Surrogate-model predictions

TaRu (111)/titanium disilicide (010) (Fddd) stack by ML-predicted r²SCAN+rVV10 → work of separation 4.3 J/m²